Machine-learning estimates, not calculations

ML-estimated HSE06 predicts that Hf occupying one Zr site with W on the Zr sublattice as its nearest neighbour in monoclinic ZrO2 has a binding energy (attraction positive) for Hf_Zr(0) + W_Zr(0) → Hf_Zr–W_Zr(0) of 0.02 eV.

surrogate HSE06 gives Ag replacing a Si atom next to a Li atom occupying a Si site in α-quartz SiO2 a binding energy in the neutral charge state of 3.82 eV.

ML-predicted HSE06 gives the first-neighbour pair formed by Na occupying one Ca site and the Lu-on-Ca substitution in fluorite CaF2 a reaction energy gain for Lu_Ca(-1) + Na_Ca(-1) → Lu_Ca–Na_Ca(-2) of -0.27 eV.

ML-HSE06 gives the Ti_Y substitutional defect next to the Te_O substitutional defect in cubic Y2O3 a binding energy, neutral complex from neutral partners of 1.12 eV.

estimated HSE06 gives the Ca_Zn-In_Zn pair in zinc-blende ZnS a binding energy (positive if they attract) (Ca_Zn(0) + In_Zn(+1) → Ca_Zn–In_Zn(+1)) of 0.05 eV.

ML-predicted HSE06 predicts that I on O's site next to Zn on Mg's site in B1 MgO has a complex binding energy with E_F at mid-gap of 0.78 eV.

ML-estimated HSE06 gives interstitial H beside Cl on the O site in rhombohedral LaAlO3 a complex binding energy for total charge 0 of 0.42 eV.

estimated HSE06 gives Cd on Ga's site next to Li on Ga's site in β-Ga2O3 an energy gain upon Cd_Ga(-1) + Li_Ga(+1) → Cd_Ga–Li_Ga(0) of 1 eV.

surrogate HSE06 gives the Ta_Hf-Na_i complex in monoclinic HfO2 a binding energy with pair and constituents neutral of 0.89 eV.

ML-HSE06 predicts that interstitial Si and one Mg atom in place of a host C atom side by side in 4H-SiC has a binding energy (positive if they attract) (Fermi level at the valence band's top) of 1.83 eV.

ML-estimated HSE06 gives the S_Si-Li_i pair in c-Si a binding energy (positive if they attract) (S_Si(0) + Li_i(+1) → S_Si–Li_i(+1)) of 0.69 eV.

ML-predicted HSE06 predicts that the As_Si-C_O pair in orthorhombic Si2N2O has a Fermi-level-dependent binding energy at the conduction band's bottom of -1.16 eV.

surrogate HSE06 predicts that K on B's site next to La on B's site in bulk hexagonal BN has an energy released by the reaction K_B(0) + La_B(+1) → K_B–La_B(+1) of 2.48 eV.

estimated HSE06 predicts that the nearest-neighbour pair of Si occupying one C site and B occupying one C site in diamond (C) has a binding energy (positive if they attract) (Fermi level at the conduction band's bottom) of -1.37 eV.

estimated HSE06 gives a nearest-neighbor pair of Na replacing a Ga atom and Ge at an In site in InGaZnO4 [P2/m] (an ordered alloy) a binding energy (positive if they attract) (Fermi level at the conduction band's bottom) of 0.85 eV.

estimated HSE06 predicts that the Be_Ga-Te_N pair in alpha-GaN has a binding energy of the +1 complex of 1.95 eV.

surrogate HSE06 predicts that an In_Ga substitution next to an extra, interstitial Cr atom in zinc-blende GaSb has a binding energy (positive if they attract) (In_Ga(0) + Cr_i(0) → In_Ga–Cr_i(0)) of 0.11 eV.

ML-estimated HSE06 gives substitutional Ca on the Zr site with Al on the Hf sublattice as its nearest neighbour in Hf0.5Zr0.5O2 in hafnia's polar orthorhombic form, with Hf and Zr in alternate (001) planes a binding energy for all-neutral constituents of 1.19 eV.

ML-predicted HSE06 predicts that the Cl_O-Cu_i pair in α-Al2O3 has a complex binding energy for total charge 0 of 1.28 eV.

surrogate HSE06 gives Na on the Be site paired with a W_Be substitution in bromellite (BeO) a binding energy (attraction positive) for Na_Be(-1) + W_Be(+3) → Na_Be–W_Be(+2) of 1.82 eV.

ML-estimated HSE06 gives a complex of a Mn atom occupying a Ge site and O substituting for Ge in diamond-cubic Ge [Fd-3m] a binding energy with pair and constituents neutral of 1.38 eV.

ML-HSE06 gives an extra Cl atom between lattice sites and one Cl atom in place of a host O atom on neighbouring sites in bixbyite In2O3 a binding energy of the pair in charge state +2 of -0.36 eV.

ML-HSE06 gives P on Te's site next to interstitial Mn in zinc-blende ZnTe a binding energy for P_Te(-1) + Mn_i(+2) → P_Te–Mn_i(+1) of 1.07 eV.

surrogate HSE06 gives a complex of vanadium at an interstitial site and Cr at an interstitial site in wurtzite AlN an E_bind for Cr_i^{0} + vanadium_i^{0} -> (Cr_i-vanadium_i)^{0} (> 0 is attractive) of 1.32 eV.

ML-predicted HSE06 gives a complex of substitutional Ni on the Ga site and Sc occupying one Ga site at nearest-neighbour separation in zinc-blende GaAs [F-43m] a binding energy in the neutral charge state of 0 eV.

surrogate HSE06 gives the Si_Ge-Na_i complex in rutile GeO2 [P42/mnm] a binding energy (positive if they attract) (between neutral defects) of 0.09 eV.

ML-predicted HSE06 predicts that the Ga_Ge-Sc_Si complex in SiGe, ordered as zinc blende (the real alloy is random) has a binding energy evaluated at the conduction band's bottom of -0.49 eV.

ML-HSE06 predicts that a Na interstitial complexed with a vanadium interstitial in cubic scandium oxide has a pairing energy (neutral pair from neutral constituents, positive = bound) of 0.93 eV.

surrogate HSE06 predicts that C occupying one O site with Sb at a site normally held by Sn as its nearest neighbour in rutile SnO2 has a binding energy (positive if they attract) (C_O(+6) + Sb_Sn(+1) → C_O–Sb_Sn(+7)) of -2.09 eV.

ML-estimated HSE06 predicts that the Si_Cu-Si_O pair in cuprite Cu2O has a binding energy (positive if they attract) (Fermi level at the valence band's top) of 0.69 eV.